Output of a DFT surrogate for materials that may not exist:

We ran ML-r2SCAN on a-Co54B29Si17 (remark: a learned potential made the glass) and found that its material density is 7.2 g/cm3. When Na3V5O8 (sodium vanadium oxide) (R-3m) is calculated with ML-HSE06, the predicted band gap is 0.6 eV. We ran ML-r2SCAN on a neutral Zr vacancy in ZrPtZn (F-43m) (Zr-rich) and found that its E_f is 2.5 eV. We ran ML-r2SCAN on the Ag3In/6H-SiC(0001) contact and found that its specific interfacial energy is 1.8 J m-2. We ran ML-r2SCAN and r2SCAN+rVV10 on Cs2HgSnSe4 (cesium mercury tin selenide) (P2/c) and found that its high-frequency dielectric constant is 4.9. When amorphous 85.2In2O3–14.8TeO2 (mol%) is calculated with ML-r2SCAN+rVV10 (remark: a learned potential made the glass), the material density is 6.8 g/cm3. When intermetallic MgRh2Au (P4/mmm) is calculated with ML-r2SCAN, the plasma frequency ω_p is 5.7 eV. We ran ML-r2SCAN on intermetallic Au2Al (P6_3/mmc) and found that its average linear thermal expansion coefficient at room temperature is 17 10⁻⁶/K. When AsSSn (P-1) is calculated with ML-r2SCAN+rVV10 (remark: without LO-TO splitting), the top zone-centre optical mode is 321 cm⁻¹. We ran ML-r2SCAN on the (0001) surface of BaZr(BO3)2 (R-3c) (from the bulk band edges) and found that its valence band maximum below the vacuum level is 4.4 eV. We ran ML-HSE06 + SOC on In0.625Al0.375P/In0.25Al0.375Ga0.375As on GaP(001) (remark: this method failed a lab check) and found that its conduction band offset (second layer relative to the first layer) is 0.1 eV. We ran ML-r2SCAN on Ta3Sr on amorphous Al2O3 (remark: a learned potential made the glass) and found that its rigid work of separation is 2.1 J m-2.